Within ML-r²SCAN, SrCaSc₂O₅ in P4/mmm is found to have a shear modulus of elasticity of 63 GPa.
Within ML-r²SCAN, ordered K₀.₈Rb₁.₂ThAs₂O₈ in P2₁/c is found to have a shear modulus of elasticity of 25 GPa.